Estimates, from a fitted model

ML-estimated polycrystalline Young's modulus [GPa]
Re2AlO2: 270
Ti3Br1.1Si0.9: 140
La8NiAs5: 77
TaCrAs: 220
LiTaCoO4: 170
Ca5BPb3: 59
Na3SbN2: 57
Ba0.42Ni4Sb8.76Sn3.24: 110
Hf2SbC: 210
H3GaCN: 24
TiMn4CN4: 250
Ti0.7V0.3C (Fm-3m, No. 225): 480
Mn2.87Au1.13: 140
Au3Sn4: 62
Co2RhSn0.4Ga0.6: 180
Fe0.99Ni0.01: 200